Estimated by a model fitted to DFT

| Formula | Theory | Remark | Separation work [J/m^2] |
|---|---|---|---|
| monoclinic MoO2(100) covered by ThN(111) | ML-r2SCAN+rVV10 | - | 3.2 |
| Ti4O5(100) covered by WN(10-12) | ML-r2SCAN+rVV10 | - | 3.7 |
| RbF(100) covered by Cu2GeTe3(010) | ML-r2SCAN+rVV10 | this method failed a lab check: work of separation | 0.2 |
| P63/mcm Hf5Ge3(10-10) on Pa-3 CuS2(100) | ML-r2SCAN+rVV10 | - | 4.1 |
| MgAl2O4(110) covered by Dy2O2Te(103) | ML-r2SCAN+rVV10 | - | 1.4 |
| CaMg2Bi2(0001) covered by RbTbSe2(0001) | ML-r2SCAN+rVV10 | - | 0.3 |
| orthorhombic CsPbBr3(010) covered by TaC(100) | ML-r2SCAN+rVV10 | this method failed a lab check: work of separation | 0.7 |
| BiSe2(100) covered by LaYO3(100) | ML-r2SCAN+rVV10 | - | 1 |
| Cmcm CaAg(010) on P4/nmm PbClF(001) | ML-r2SCAN+rVV10 | this method failed a lab check: work of separation | 1 |
| TiPtGe(110) covered by Ta2N(11-2-1) | ML-r2SCAN+rVV10 | this method failed a lab check: work of separation | 3.5 |
| P-31m Ta2N(11-2-1) on P4/mmm TaRu(110) | ML-r2SCAN+rVV10 | - | 4.6 |
| ScAlN2(110) [wurtzite (10-10)] covered by WS2(0001) | ML-r2SCAN+rVV10 | - | 0.6 |